Surrogate-model predictions for possibly hypothetical materials:

Br12Pb7Se (R-3) by ML-r2SCAN+rVV10 → ΔE_f -0.97 eV atom⁻¹